A fitted model's guesses for known or invented materials (not simulated directly)

ML-r2SCAN+rVV10 run on CuAu-type NbIr(110)/orthorhombic Ca2Si(001) junction (remark: this method failed a lab check) finished: separation work = 2.56 J/m^2
ML-r²SCAN run on Ta6S(01-1) surface [P-1, No. 2] finished: γ_surf = 2.23 J/m^2
ML-r²SCAN run on CsEu(SeO4)2 [C2/c, No. 15] finished: shear modulus μ = 18.1 GPa
ML-r2SCAN+rVV10 run on CuAu(101) on TiAl-terminated antiperovskite-type Ti3AlN(001) (remark: this method failed a lab check) finished: ideal work of separation (W_sep) = 3.17 J/m^2
ML-r²SCAN run on a-Al2O3/LaLu interface (remark: a learned potential made the glass; this method failed a lab check) finished: eWF = 3.42 eV
ML-r2SCAN+rVV10 with HSE06 band edges run on KInBr3 [P-3, No. 147], tellurium-for-bromine substitution (Te(Br)) (remark: further charges may be stable) finished: charge-state transition level (1-/0) referenced to the VBM = 1.86 eV
ML-r2SCAN+rVV10 run on monolayer MoS2 on ZrN(100) finished: unrelaxed work of separation W_sep = 1.27 J/m^2
ML-r²SCAN run on Ca15TmCu4Ir12Pb [R3m, No. 160] finished: bulk modulus B0 = 76 GPa
ML-r²SCAN run on TiNb6Mn2 [C2/m, No. 12] finished: plasma energy = 4.18 eV
ML-r²SCAN run on Mg3ScS4 [I4/mmm], (107) surface finished: γ_surf = 0.59 J/m^2
ML-r²SCAN run on LaGa4Ni3Mo8 [P4/mmm, No. 123] finished: plasma energy = 3.11 eV
ML-r2SCAN with HSE06 band edges run on La2YP9N18 [C2, No. 5], sulfur-for-nitrogen substitution (S(N)), in the growth regime where the defect forms most readily (remark: further charges may be stable) finished: formation energy for EF in the middle of the band gap = 2.68 eV